Values estimated by a neural network for possibly hypothetical materials (not simulated directly).

the Ba₃Y₂Ge₆Ru₄Rh₄ (100) surface [C2/m, #12] was studied in ML-r²SCAN, where its E_surf equals 0.72 J m⁻².
the Pr₂O₂Te (0001) surface [P3̄m1, #164] was studied in ML-r²SCAN, where its E_surf equals 0.87 J m⁻².
the Pd₂Mo (001) surface [Immm, #71] was studied in ML-r²SCAN, where its E_surf equals 2.25 J m⁻².
Within ML-r²SCAN, the SnHgCe (112̄0) surface [P6₃mc, #186] is found to have an E_surf of 0.87 J m⁻².
Within ML-r²SCAN+rVV10, the HgBr₂Cl₃ (201) surface [C2, #5] is found to have an E_surf of 0.18 J m⁻².
the olivine-type SnMg₂S₄ (121) surface was studied in ML-r²SCAN, where its E_surf equals 0.53 J m⁻².
the Ge₃TiO₈ (015) surface [Immm, #71] was studied in ML-r²SCAN, where its E_surf equals 1.08 J m⁻².
Within ML-r²SCAN, the Ti₂Be₃O₇ (103) surface [P2₁, #4] is found to have an E_surf of 1.26 J m⁻².
The (0001) surface of GaTi3N4 [P-6m2] was studied in ML-r²SCAN, where its E_surf equals 0.68 J m⁻².
Within ML-RPBE, the (100) surface of SnSi [F-43m] is found to have an E_surf of 0.74 J m⁻².
Within ML-r²SCAN+rVV10, the (01-11) surface of MgCd5HgSe7 [P3] is found to have an E_surf of 0.49 J m⁻².
Within ML-r²SCAN+rVV10, the PtSeBr₂ (110) surface [P1̄, #2] is found to have an E_surf of 0.22 J m⁻².
Within ML-r²SCAN, the PtBa₄S₃ (221) surface [Pm3̄m, #221] is found to have an E_surf of 0.54 J m⁻².
the Mg₂AlO₅B (101̄) surface [P2/m, #10] was studied in ML-r²SCAN, where its E_surf equals 1.05 J m⁻².
Within ML-r²SCAN+rVV10, the V₂PtS₄ (0001) surface [P3̄m1, #164] is found to have an E_surf of 0.18 J m⁻².
Within ML-r²SCAN+rVV10, the SbSO₄F₃ (110) surface [P2₁3, #198] is found to have an E_surf of 0.19 J m⁻².
Within ML-r²SCAN, the (010) surface of Fe24InGa7O48 [Cm] is found to have an E_surf of 1.35 J m⁻².
The (010) surface of BiVReO6 [P21/c] was studied in ML-r²SCAN, where its E_surf equals 0.74 J m⁻².
the NiIn₃V₁₂ (212) surface [P4/mmm, #123] was studied in ML-r²SCAN+rVV10, where its E_surf equals 2.35 J m⁻².
Within ML-r²SCAN, the SnPdAs (110) surface [P2₁/c, #14] is found to have an E_surf of 0.83 J m⁻².
Within ML-r²SCAN, the AlTi₄O₂ (202̄1) surface [P6₃/mmc, #194] is found to have an E_surf of 1.82 J m⁻².
the Sn₄CdMgNa₈Se₁₂ (101) surface [P1̄, #2] was studied in ML-r²SCAN, where its E_surf equals 0.29 J m⁻².
Within ML-r²SCAN, the (010) surface of Mg5Al6O14 [C2/m] is found to have an E_surf of 1.95 J m⁻².
Within ML-r²SCAN+rVV10, the InGe₃ (112) surface [I4̄2d, #122] is found to have an E_surf of 0.75 J m⁻².